ML estimates (not simulated directly):

* AuIr (Pnma), (100) surface: ML-r2SCAN+rVV10 E<sub>surf</sub> 1.58 J/m2
* LaHfTaIrO<sub>2</sub> (Cmcm), (010)-oriented surface: ML-DFT (r2SCAN) work function 2.29 eV